| crystal | space group | functional | shear modulus [GPa] |
|---|---|---|---|
| Sm2Mn2O5 | P-1 | ML-r2SCAN | 50 |